Compound & Space group & Functional & Estimated band gap at the surface [eV] \\
\hline
FeKSe$_{2}$ (021) & No. 36 & ML-r2SCAN+rVV10 & 0.95 \\
beryllium diphosphide (103) & No. 96 & ML-DFT-r2SCAN & 0.51 \\